Predictions of a model fitted to DFT for materials that may not exist (not first-principles results).

[ML-r2SCAN+rVV10] amorphous As27Ge21Te43Se9 (remark: a learned potential made the glass): formation energy E_f = 0.05 eV per atom
[ML-DFT (r2SCAN)] Sc2NiPtSb2 [Pm]: hole effective mass mh* = 0.36 m_e
[ML-r2SCAN+rVV10] C2H6INO4S2 [P21/c]: average electron effective mass = 4.2 m_e
[ML-r2SCAN+rVV10] amorphous Sn53Te36B11 oxide (remark: a learned potential made the glass): mass density = 5.73 g/cc
[ML-r2SCAN+U] GaCo2GdBa2O7 [Ima2]: average electron effective mass = 0.68 m_e
[ML-r2SCAN+rVV10 with HSE06 band edges] P63/mmc Zr(0001)/Fm-3m KI(100) stack (remark: this method failed a lab check): φBn = 0.81 eV
[ML-r2SCAN+rVV10] Al28.5Ge11.9Hf2.1O31.1N26.5 glass (remark: a learned potential made the glass): tensile modulus = 170 GPa
[ML-r2SCAN+rVV10] monolayer ZrNCl/TiC(100) interface: unrelaxed W_sep = 0.37 J/m2
[ML-HSE06+D3] Ag2Al2Se3S [P1], neutral S vacancy, S-rich: E_f = 2.99 eV
[ML-DFT (r2SCAN)] ζ-Fe2N-type vanadium hemicarbide, V–C exchange defect, charge: 0: site-exchange energy for two neighboring atoms = 7.68 eV
[ML-DFT (r2SCAN)] a-Al2O3/crystalline Ir3Ni interface, with 2 interfacial O atoms per nm² (remark: a learned potential made the glass; this method failed a lab check): gate electrode EWF = 5.49 eV
[ML-DFT (r2SCAN)] SnPdAg2Se4 [I-42m]: estimated band gap = 0.00 eV
[ML-DFT (r2SCAN)] CdZnTe2(001) with a NiSb overlayer: interfacial energy = 0.82 J/m2
[ML-DFT (r2SCAN)] (Ho,Al)Ox-inserted amorphous SiO2/HfO2 (inserted cations: 75% Ho, 25% Al) (remark: a learned potential made the glass; this method failed a lab check; the HfO2 is largely crystalline): Vth change = -0.263 V
[ML-r2SCAN+rVV10] Si:H glass (66 at.% Si and 34 at.% H, mass density 2.115 g cm⁻³) (remark: a learned potential made the glass): tensile modulus = 80 GPa
[ML-DFT (r2SCAN)] RhCoSe [P213]: bulk modulus B0 = 146 GPa